Estimates for ideal, clean interfaces

[estimated r2SCAN+rVV10] copper(100) on top of titanium disulfide (0001) (remark: this method failed a lab check: work of separation): work of separation = 1.59 J/m²
[estimated r2SCAN+rVV10] Sc5Ge3(0001) on top of lanthanum oxyfluoride (101) (remark: this method failed a lab check: work of separation): work of separation = 1.28 J/m²
[estimated r2SCAN+rVV10] copper indium diselenide (101) on top of iron diphosphide (010): work of separation = 0.88 J/m²
[estimated r2SCAN+rVV10] neodymium hexaboride (111) on top of lithium oxide (111) (remark: this method failed a lab check: work of separation): work of separation = 0.58 J/m²
[estimated r2SCAN+rVV10] Ni3Sn4(100) on top of calcium chromate (110) (remark: this method failed a lab check: work of separation): work of separation = 1.09 J/m²
[estimated r2SCAN+rVV10] erbium antimonide (100) on top of nickel(111): work of separation = 2.55 J/m²
[estimated r2SCAN+rVV10] scandium monotelluride (10-11) on top of tantalum nitride (10-10) [P-6m2]: work of separation = 1.97 J/m²
[estimated r2SCAN+rVV10] P63/mmc Ti2AlN(0001) on Fm-3m Be2C(111) (remark: this method failed a lab check: work of separation): work of separation = 4.09 J/m²
[estimated r2SCAN+rVV10] Pd3S(111) on top of zirconium disulfide (0001) (remark: this method failed a lab check: work of separation): work of separation = 1.21 J/m²
[estimated r2SCAN+rVV10] I41/amd MoB(001) on Fm-3m Pd(100): work of separation = 4.28 J/m²
[estimated r2SCAN+rVV10] Ag3Sn(001) on top of samarium oxysulfide (01-11) (remark: this method failed a lab check: work of separation): work of separation = 0.66 J/m²
[estimated r2SCAN+rVV10] film of osmium(0001) on Si-terminated ruthenium monosilicide (111) (caesium chloride type) (remark: this method has passed no lab check, and failed one on pairs that react): work of separation = 4.46 J/m²
[estimated r2SCAN+rVV10] Sr3GaN3(0001) on top of lithium selenide (111): work of separation = 1.19 J/m²
[estimated r2SCAN+rVV10] film of gold(111) on yttrium orthoaluminate (100) (orthorhombic perovskite type) (remark: this method failed a lab check: a work of adhesion's change between two substrates): work of separation = 0.98 J/m²
[estimated r2SCAN+rVV10] iron rhodium (100) on top of copper indium oxide (11-20) (remark: this method failed a lab check: work of separation): work of separation = 2.45 J/m²
[estimated r2SCAN+rVV10] SrMg(111) on top of tetrapalladium sulfide (001): work of separation = 3.36 J/m²
[estimated r2SCAN+rVV10] P6/mmm ScB2(0001) on Fm-3m Pd(100): work of separation = 5.38 J/m²
[estimated r2SCAN+rVV10] iridium(100) on top of tetragonal barium titanate (100) (remark: this method failed a lab check: work of separation): work of separation = 1.8 J/m²
[estimated r2SCAN+rVV10] Fd-3m MgCu2(111) on R-3m SnSb2Te4(0001) (remark: this method failed a lab check: work of separation): work of separation = 1.17 J/m²
[estimated r2SCAN+rVV10] thulium(0001) on top of beryllium oxide (10-10) (remark: this method failed a lab check: work of separation): work of separation = 1.42 J/m²
[estimated r2SCAN+rVV10] titanium diantimonide (112) on top of Pm(0001): work of separation = 2.44 J/m²
[estimated r2SCAN+rVV10] Gd2BiO2(103) on top of Fe3Al2Si4(001): work of separation = 1.87 J/m²
[estimated r2SCAN+rVV10] R-3m Bi4Se3(0001) on P63mc ZnS(10-10) (remark: this method failed a lab check: work of separation): work of separation = 0.34 J/m²
[estimated r2SCAN+rVV10] iron(110) on top of sodium bromide (110) (remark: this method failed a lab check: work of separation): work of separation = 0.58 J/m²
[estimated r2SCAN+rVV10] TbMg(100) on top of diiridium phosphide (111): work of separation = 3.96 J/m²
[estimated r2SCAN+rVV10] P63/mmc Sr(0001) on R-3c Al2O3(0001) (remark: this method failed a lab check: work of separation): work of separation = 1.89 J/m²
[estimated r2SCAN+rVV10] zirconium(0001) on top of lanthanum hexaboride (111): work of separation = 3.12 J/m²
[estimated r2SCAN+rVV10] titanium silicon carbide (0001) on top of praseodymium hexaboride (111): work of separation = 3.83 J/m²
[estimated r2SCAN+rVV10] Cmcm ZrTe5(010) on R-3m KSmS2(0001) (remark: this method failed a lab check: work of separation): work of separation = 0.27 J/m²
[estimated r2SCAN+rVV10] film of cobalt aluminide (110) on molybdenum mononitride (0001) (δ-MoN type) (remark: this method has passed no lab check, and failed one on pairs that react): work of separation = 3.46 J/m²
[estimated r2SCAN+rVV10] P6422 TaSi2(10-10) on I4/mmm Mn2Au(103): work of separation = 2.88 J/m²
[estimated r2SCAN+rVV10] HfSiS(001) on top of Ta5B6(010): work of separation = 1.26 J/m²